# Neural-network predictions (not simulated directly)

formula  symmetry  case  functional  remark  result
rhombohedral Ag3SSe  R32  -  ML-DFT-r2SCAN  -  plasma frequency 2.37 eV
amorphous Al67Nb33 oxide  -  -  ML-r2SCAN+rVV10  a learned potential made the glass  density 3.88 g/cm³
KRb7Ni8O12  I213  (100) surface  ML-DFT-r2SCAN  -  ionization energy 2.36 eV
monoclinic SnGeO4 (0 2 1) surface  P2/c  -  ML-DFT-r2SCAN  -  surface energy 1.43 J/m2
tetragonal TiAu5Sb (0 0 1) surface  P4/mmm  -  ML-DFT-r2SCAN  -  adsorption energy of O by r2SCAN 1.50 eV
AlAsO4 (01-12) (P3121)/Ba2ZnBi2 (010) (Ibam)  -  -  ML-r2SCAN+rVV10  this method failed a lab check  work of separation 1.33 J/m²
orthorhombic Zn6NiRhSe8  Pmmn  Se self-interstitial (Se_{i})  ML-r2SCAN+rVV10 with HSE06 band edges  further charges may be stable  transition level above valence band (+1/0) 0.29 eV
In0.875Al0.125P0.25Sb0.75/GaSb0.75P0.25 interface, (001) orientation, at the in-plane lattice constant of GaSb  -  -  ML-HSE06 + SOC  this method failed a lab check  electron barrier from the first layer into the second 0.03 eV
rhombohedral ZnGeO3  R3c  Sm on the Zn site (Sm_{Zn})  ML-DFT-HSE06  further charges may be stable; 4f levels left out  transition level above valence band (+1/0) 3.70 eV
ZrSO  P4/nmm  As on O's site  an ML model of the study of a defect (r2SCAN, against HSE06's band edges)  further charges may be stable  defect's formation energy in mid-gap, under the growth that favours it 4.10 eV
amorphous IZO (In:Zn = 56:44)  -  -  ML-r2SCAN+rVV10  a learned potential made the glass  density 6.43 g/cm³
orthorhombic CuTi2SbO6  Pbca  -  ML-DFT-r2SCAN  -  hole mass 9.4 m_e
hexagonal Th3In2GaNi3 (11-20) surface  P-62m  -  ML-DFT-r2SCAN  -  surface energy 1.37 J/m2
Ti2P3O10  P-1  -  ML-r2SCAN+U  -  bulk modulus 76 GPa
triclinic Li4TeO5  P-1  neutral O vacancy (V_{O}), O-rich  ML-r2SCAN+U  -  defect formation energy 2.83 eV
NaCl (110) (Fm-3m)/Li3Sb (110) (Fm-3m)  -  -  ML-r2SCAN+rVV10  this method failed a lab check  work of separation 0.68 J/m²
SrLa2C6  P21  -  ML-DFT-HSE06  -  predicted band gap 1.23 eV
monoclinic Sr6Ag2NS (3 0 -1) surface  P21/c  -  ML-BEEF-vdW, on RPBE's structures  -  adsorption energy of CO by BEEF-vdW -1.17 eV
SrSnO3/BiSc0.75Ga0.25O3 interface, (001) orientation, at the in-plane lattice constant of PbZrO3  -  -  an ML model of a dielectric-dependent hybrid + SOC  this method failed a lab check  electron barrier from the first layer into the second 0.63 eV
monoclinic Li2BeSnSeS3  Cm  -  ML-DFT-r2SCAN  -  energy of formation -1.05 eV/atom
Ta2N (10-10) (P-31m)/W5Si3 (110) (I4/mcm)  -  -  ML-r2SCAN+rVV10  this method failed a lab check  work of separation 4.41 J/m²
Bi12SiO20 (100) (I23) on an InI (001) (Cmcm) substrate  -  -  ML-r2SCAN+rVV10 with HSE06 band edges  -  valence offset (film less substrate) -2.14 eV
monoclinic La3BiO6  P21/m  -  ML-r2SCAN+rVV10  -  shear modulus 37.0 GPa
SrPt2Sb2  I4/mmm  (103) surface  ML-DFT-r2SCAN  -  work function 3.93 eV
W host with S solute at T = 550 K  -  -  ML-DFT-r2SCAN  -  free energy of segregation to grain boundaries -2.93 eV
Dy4V7Sb3As7  P-6  -  ML-DFT-r2SCAN  -  bulk modulus 90 GPa
Mg2Y on AlGaN2(0001)  -  -  ML-r2SCAN with HSE06 band edges  this method failed a lab check  electron barrier 1.03 eV
orthorhombic Bi2S3  Pnma  S vacancy (V_{S}) diffusion, ion charge: -2, path: the easiest  ML-HSE06 on a learned potential's paths  -  migration barrier 0.61 eV
orthorhombic KTaB2O6  Pmn21  -  ML-DFT-HSE06  -  energy of formation -2.65 eV/atom
orthorhombic EuNi2P4  Fddd  -  ML-DFT-PBEsol  -  shear modulus 59 GPa
crystalline Hf3TaC4/a-HfO2  -  -  ML-DFT-r2SCAN  a learned potential made the glass; this method failed a lab check  effective work function 4.08 eV
monoclinic Bi17As2  C2/m  As–Bi antisite pair, charge: 0  ML-DFT-r2SCAN  -  energy to exchange two nearby atoms -0.10 eV